Machine-learning estimates, not calculations

At the ML-HSE06 level, sulfur at an oxygen site beside substitutional silver on the hafnium sublattice in monoclinic HfO2 shows a binding energy of the pair in charge state +3 of 4.23 eV.
At the ML-predicted HSE06 level, Sr in place of one Ti atom paired with a vacant Ti site in rutile TiO2 shows a binding energy (positive if they attract) (Sr_Ti(-2) + v_Ti(-4) → Sr_Ti–v_Ti(-6)) of -0.14 eV.
According to ML-HSE06, Ca on Ga's site next to Te on O's site in β-Ga2O3 has an energy lowering upon pairing, Ca_Ga(0) + Te_O(+4) → Ca_Ga–Te_O(+4) of 2.11 eV.
According to ML-HSE06, a nearest-neighbor pair of a N_O substitution and a lutetium atom occupying a lanthanum site in hexagonal La2O3 has a binding energy (positive if they attract) (Lu_La(0) + N_O(-1) → Lu_La–N_O(-1)) of 0.05 eV.